Values estimated by a neural network for known or invented materials (not first-principles results):

When Cu2Ga4HfS9Sc3 (I-4m2) is calculated with ML-r²SCAN, the F_vib(600 K) is -149 meV per atom.

We ran ML-r²SCAN on AuBa2F (P4/mmm) and found that its θ_Debye is 158 K.

When Au3Cu4Si (Immm) is calculated with ML-r²SCAN, the interband ε2 at 1 eV is 41.

We ran ML-r2SCAN+rVV10 on a film of InP(110) on LuTaO4(11-1) and found that its shortest distance across the interface is 2.2 Å.

We ran ML-r²SCAN on Sr2NiSn2 (C2/m) and found that its interband ε2 at 1.5 eV is 14.

When Co6Nb6PdRh2V3 (P3m1) is calculated with ML-r²SCAN, the DOS at the Fermi level (SOC included) is 0.8 per eV per atom.

We ran ML-r2SCAN shifted to the HSE06 gap on O10U2Y3 (C2/m) and found that its estimated absorption onset relative to the band gap is 0.10 eV.

We ran ML-r²SCAN on Ni3Pd2Pr (P321) and found that its elastic constant C44 is 55 GPa.

We ran ML-r2SCAN+U on O5RuV (I212121) and found that its paramagnetic Curie–Weiss temperature is -505 K.

When MnN4Sr2Ta (P2/m) is calculated with ML-r²SCAN, the degree of spin polarization of the current is 19 %.

We ran ML-r2SCAN+U on Br10FeMo2O5Sb3 (C2/c) (temperature: 300 K) and found that its lattice thermal conductivity (kL) is 0.7 W m⁻¹ K⁻¹.

We ran ML-r2SCAN+rVV10 on BaCo2SbSn (I-4m2) and found that its energy width ΔE of the hyperbolic window is 0.00 eV.